ML estimates for materials that may not exist (not first-principles results)

ML-r²SCAN shifted to the HSE06 gap + SOC gives Fr2MgIBrCl2 (space group I4mm) a refractive index perpendicular to the c axis at 589 nm of 1.81.
ML-DFT (r2SCAN) gives intermetallic Zn2Ir3Al9 (space group Cmcm) a lowest principal unscreened plasma frequency of 2.90 eV.
ML-r²SCAN+U gives a (110)-oriented AgV(CO3)2 surface (space group C2/c) a predicted forbidden gap width at the crystal surface of 1.30 eV.
ML-hybrid DFT (HSE06) predicts that Rb2BiMoO4(AsO4) (space group Ibca) has a predicted band-gap energy (incl. SOC) of 4.35 eV.